ML-r2SCAN with HSE06's shift predicts that Te-Ge-Se glass (38 at.% Ge and 18 at.% Se, balance Te) (remark: a learned potential made the glass; this method failed a lab check) has a predicted optical band gap (Tauc) of 0.6 eV.